Surrogate-model predictions

| compound | space group | system | method | remark | result |
|---|---|---|---|---|---|
| rhombohedral LaAlO3 | - | nearest-neighbor pair of an extra, interstitial chlorine atom and silicon substituting for aluminum | ML-predicted HSE06 | - | pair binding energy (Si_Al(+1) + Cl_i(+2) → Si_Al–Cl_i(+3)) -0.13 eV |
| wurtzite GaN | - | extra H atom between lattice sites paired with Te on the N sublattice at nearest-neighbour distance | ML-estimated HSE06 | - | binding energy with pair and constituents neutral 1.75 eV |
| zinc-blende InP | - | nearest-neighbor pair of a Mn interstitial and N on the P site | surrogate HSE06 | - | pair binding energy at total charge 0 0.32 eV |
| α-quartz SiO2 | - | P on Si's site next to interstitial Cr | surrogate HSE06 | shallow levels aren't counted | position of the 0/-1 level above the VBM 6.13 eV |
| bixbyite In2O3 | - | Ba_In-N_O pair | estimated HSE06 | - | charge-neutral pair binding energy 1.43 eV |
| orthorhombic Si2N2O | - | substitutional C on the N site and the In_Si substitutional defect on neighbouring sites | surrogate HSE06 | shallow levels aren't counted | energy of the 0/-1 transition above the valence band top 1.61 eV |
| cubic Sc2O3 | Ia-3 | nearest-neighbor pair of a Ba atom occupying a Sc site and As at a Sc site | ML-HSE06 | - | pair binding energy at total charge +1 1.11 eV |
| LiTaO3 | - | interstitial Pt atoms [+1], rhombohedral | ML-r2SCAN | - | rate-limiting migration barrier 1.47 eV |